Rough figures, taken from calculations and perturbed at random.

The short answer is that the approximate r2SCAN+rVV10 with HSE06 band edges band offset CBM(Bi₂Te₃) − CBM(MoSSe) for 1L-Bi₂Te₃/1L-MoSSe is about -1.31 eV.
The value we adopt for the approximate r2SCAN meta-GGA relative energy (substituting for In in atomic layer 3 of InP, vs. main interface site) of tin substituted for aluminum or indium at the interface between In₀.₅Al₀.₅As and the InP(001) substrate (sheet concentration of 1.43×10¹⁴ atoms/cm²) is 0.14 eV.
The approximate r2SCAN meta-GGA binding energy for (Li_Al–Sc_Al)′′ formed from Li_Al′′ + Sc_Al× (positive if bound) for the (Li_Al + Sc_Al) complex in AlN is 0.07 eV.
With exchange and correlation described by approximate PBE0, the (0/1-) level relative to the valence band maximum for Cu on Zn's site next to a vacancy of Zn in wurtzite ZnO (P63mc) is about 1.05 eV.
When the W–vacancy pair moving on the Ru sublattice in Ru is treated with approximate r2SCAN meta-GGA, the solute-vacancy binding energy (positive = attractive) is about 0.10 eV.
For the (Zr_In + Zr_In) complex in bixbyite In₂O₃ (Ia3̄, no. 206), the binding energy for Fermi level at the host's own trapped hole's level (positive if bound) at the approximate HSE06 hybrid DFT level of theory is about -0.03 eV.
If approximate r2SCAN (Ansatz, on a learned potential's structure, mesh ang: 32) is used for a Σ9(114) grain boundary in Cu with S for its tight atom, the resulting segregation energy per point defect is 0.14 eV.
When P63/mmc Ti2AlC(0001) on P43212 ZnP2(001) (remark: this method failed a lab check: work of separation) is treated with approximate r2SCAN+rVV10, the work of separation is about 3.2 J m⁻².
The entry for the Au–vacancy pair moving on the Ir sublattice in Ir records the approximate r2SCAN meta-GGA vacancy formation energy as 2.01 eV.
We report the approximate HSE06 hybrid DFT binding energy for Fermi energy at the valence band edge (positive if bound) for the (Sc_Ga + Nᵢ) complex in GaN as 0.07 eV.
Entry for the Pd–vacancy pair moving on the Ni sublattice in Ni: approximate r2SCAN meta-GGA solute-vacancy binding energy (positive = attractive) = 0.09 eV.
The approximate HSE06 hybrid DFT prediction for the migration energy along [0 1 0] of Ag migration by the interstitial mechanism in InGaZnO4 (P2/m, ordered crystalline, charge +2, unpaired electrons: 1) (remark: In r2SCAN a form with the displaced host atom further from the guest, or the host further rearranged, lies up to 0.2 eV below the lowest compact form) is 0.45 eV.
We report the approximate r2SCAN+rVV10 with HSE06 band edges band offset CBM(WSeS) − CBM(PdS₂) for 1L-WSeS/1L-PdS₂ as about -0.40 eV.
Approximate HSE06 hybrid DFT puts the binding energy for (La_Hf–Y_Hf)′′ formed from La_Hf′ + Y_Hf′ (positive if bound) for the (La_Hf + Y_Hf) complex in HfZrO₄ (Pc, no. 7, compositionally ordered alloy) at -0.02 eV.
For the Re–vacancy pair moving on the Cu sublattice in Cu (remark: The lowest form has the vacancy as far from the guest as the definition allows, so they may repel, and be kept together only by the definition), the approximate r2SCAN meta-GGA highest transition-state energy among solute hops is about 1.39 eV.
When a Σ3(112) grain boundary in W with F at interstitial site 1, Si at interstitial site 3 and substitutional S at the compressed site, in a 3-fold supercell is treated with approximate r2SCAN (Ansatz, on a learned potential's structure, coarse mesh), the segregation energy per point defect is -0.43 eV.
